These calculated values have been blurred a little, so none is exact

As on Ge's site next to N on O's site in rutile GeO2 (space group P42/mnm) was studied in approximate HSE06 (remark: As_Ge–N_O(+4) has rearranged away from the named sites; As_Ge–N_O(+4) may not be converged), where its ε(+4/+1) − E_v equals 0.26 eV.
Within approximate HSE06, the complex formed by a P-on-Si substitution and interstitial H in 4H-silicon carbide (space group P63mc) is found to have a pair binding energy (neutral pair from neutral constituents, positive = bound) of 2.11 eV.
The complex formed by a Cl-on-O substitution and interstitial H in cuprite (cuprous oxide) was studied in approximate HSE06, where its ε(+1/0) − E_v equals 0.31 eV.
The complex formed by a F-on-O substitution and a Mg-on-Si substitution in low quartz (silica) was studied in approximate HSE06 (remark: the host may rearrange around F_O–Mg_Si(+1); the host may rearrange around Mg_Si(0)), where its pair binding energy (F(O)^{•} + Mg(Si)^{×} ⇌ (F(O)–Mg(Si))^{•}, positive = bound) equals 1.78 eV.
Te on As's site next to Zn on Ga's site in zinc-blende GaAs (space group F-43m) was studied in approximate HSE06, where its pair binding energy (E_F = E_v + E_g/2, positive = bound) equals 0.56 eV.
The complex formed by an Al-on-Y substitution and the O self-interstitial in cubic yttrium oxide was studied in approximate HSE06, where its pair binding energy (Al(Y)^{•} + O(i)^{•} ⇌ (Al(Y)–O(i))^{••}, positive = bound) equals 0.86 eV.
Ag-vacancy-assisted migration of Ag-site Mo in fcc silver was studied in approximate r²SCAN, where its 3D migration barrier equals 0.75 eV.
B on Si's site next to interstitial Fe in diamond cubic Si (space group Fd-3m) was studied in approximate HSE06, where its ε(+1/0) − E_v equals 0.2 eV.
The complex formed by a Sc-on-Hf substitution and a Si-on-Hf substitution in monoclinic hafnium oxide was studied in approximate HSE06, where its pair binding energy (neutral pair from neutral constituents, positive = bound) equals 1.16 eV.
Within approximate HSE06, the complex formed by a N-on-O substitution and interstitial H in hafnon (hafnium silicate) is found to have a pair binding energy (N(O)^{•} + H(i)^{•} ⇌ (N(O)–H(i))^{••}, positive = bound) of 0.04 eV.
Within approximate HSE06, Si on Zn's site next to a vacancy of Zn in wurtzite ZnO (space group P63mc) is found to have an ε(+2/+1) − E_v of -0.36 eV.
O on F's site next to Y on Ca's site in CaF2 (space group Fm-3m) was studied in approximate HSE06 (remark: the host may rearrange around O_F–Y_Ca(-2); the host may rearrange around Y_Ca(-1)), where its pair binding energy (O(F)′ + Y(Ca)′ ⇌ (O(F)–Y(Ca))′′, positive = bound) equals 0.17 eV.
Within approximate HSE06, the complex formed by a Mg-on-Al substitution and a Zr-on-Al substitution in α-alumina is found to have an ε(0/-1) − E_v of 6.62 eV.
Within approximate r²SCAN, migration of the As interstitial in bulk 2H-tungsten disulfide (q=+1, unpaired electrons: 2) (remark: r2SCAN's barrier changed by -0.22 eV from the smaller supercell to the larger, so it may not be converged in the cell's size) is found to have a migration energy barrier E_m parallel to the (0 0 1) plane of 0.25 eV.
Within approximate HSE06, the complex formed by a Hf-on-In substitution and interstitial F in bixbyite indium oxide (remark: Hf_In–F_i can rearrange into a lower defect; F_i can rearrange into a lower defect) is found to have a pair binding energy (Hf(In)^{•} + F(i)^{×} ⇌ (Hf(In)–F(i))^{•}, positive = bound) of 0.65 eV.
The complex formed by a C-on-O substitution and a Ti-on-Ga substitution in β-gallium oxide (space group C2/m) was studied in approximate HSE06 (remark: the host may rearrange around C_O–Ti_Ga(+5); C_O–Ti_Ga(+5) may not be converged), where its ε(+5/+3) − E_v equals 1.86 eV.
Within approximate HSE06, the complex formed by an Al-on-Ga substitution and a Mn-on-Ga substitution in wurtzite gallium nitride is found to have a pair binding energy (Al(Ga)^{×} + Mn(Ga)^{×} ⇌ (Al(Ga)–Mn(Ga))^{×}, positive = bound) of 0.02 eV.
Within approximate HSE06, Y on Al's site next to interstitial N in wurtzite AlN (space group P63mc) is found to have a pair binding energy (Y(Al)^{×} + N(i)′ ⇌ (Y(Al)–N(i))′, positive = bound) of 0.37 eV.
Within approximate HSE06, the complex formed by an Al-on-Zr substitution and a W-on-Hf substitution in HZO (space group Pc) (alloy with ordered site occupancy) is found to have an ε(-2/-3) − E_v of 4.47 eV.
Within approximate HSE06, the complex formed by interstitial O and interstitial O in zinc-blende SiGe (space group F-43m) (alloy with ordered site occupancy) is found to have a pair binding energy (O(i)^{×} + O(i)^{×} ⇌ (O(i)–O(i))^{×}, positive = bound) of 0.11 eV.
Within approximate HSE06, Mg on Al's site next to a vacancy of Al in rhombohedral LaAlO3 (space group R-3c) (remark: the host may rearrange around Mg_Al–v_Al(0); the host may rearrange around v_Al(+1)) is found to have a pair binding energy (Mg(Al)′ + V(Al)^{•} ⇌ (Mg(Al)–V(Al))^{×}, positive = bound) of 0.89 eV.
The complex formed by antisite O on the N sublattice and antisite O on the N sublattice in disilicon dinitride oxide (space group Cmc21) was studied in approximate HSE06 (remark: the host may rearrange around O_N–O_N(-1)), where its pair binding energy (O(N)′ + O(N)^{×} ⇌ (O(N)–O(N))′, positive = bound) equals 1.68 eV.
Within approximate HSE06, the complex formed by a La-on-Zr substitution and a Sr-on-Zr substitution in baddeleyite (zirconia) is found to have a pair binding energy (La(Zr)′ + Sr(Zr)′′ ⇌ (La(Zr)–Sr(Zr))′′′, positive = bound) of -0.11 eV.
Within approximate r²SCAN, migration of the Hf interstitial in zinc-blende ZnTe (q=+2) is found to have a 3D migration barrier of 1.45 eV.
The complex formed by a Nb-on-Ti substitution and a Ti-site vacancy in anatase titanium dioxide (space group I41/amd) was studied in approximate HSE06 (remark: the host may rearrange around Nb_Ti–v_Ti(+2); the host may rearrange around v_Ti(0)), where its pair binding energy (Nb(Ti)^{•} + V(Ti)^{×} + h⁺ ⇌ (Nb(Ti)–V(Ti))^{••}, positive = bound) equals 0.31 eV.
Within approximate HSE06, the complex formed by a N-on-Se substitution and a Se-site vacancy in 2H-tungsten diselenide is found to have an ε(+1/0) − E_v of 0.37 eV.
Within approximate HSE06, migration of the Cu interstitial in garnet YAG (q=+1) is found to have a 3D migration barrier of 0.16 eV.
Within approximate HSE06, the complex formed by a Si-on-Ga substitution and a Zn-site vacancy in IGZO (space group P2/m) (alloy with ordered site occupancy) is found to have a pair binding energy (Si(Ga)^{•} + V(Zn)′′ ⇌ (Si(Ga)–V(Zn))′, positive = bound) of 0.67 eV.
Ag on Cd's site next to As on Te's site in zinc-blende CdTe (space group F-43m) was studied in approximate HSE06 (remark: the host may rearrange around Ag_Cd–As_Te(0); the host may rearrange around As_Te(+1)), where its pair binding energy (Ag(Cd)′ + As(Te)^{•} ⇌ (Ag(Cd)–As(Te))^{×}, positive = bound) equals 0.72 eV.
Within approximate HSE06, migration of the Mo interstitial in zircon-type ZrSiO4 (q=+6) is found to have a barrier to migration in the [0 0 1] direction of 1.38 eV.
Within approximate HSE06, the complex formed by an Al-on-Si substitution and a N-site vacancy in β-silicon nitride (space group P63/m) is found to have an ε(-1/-2) − E_v of 3.31 eV.
Migration of the N interstitial in rutile tin dioxide (q=+3) was studied in approximate r²SCAN, where its barrier to migration in the [0 0 1] direction equals 0.61 eV.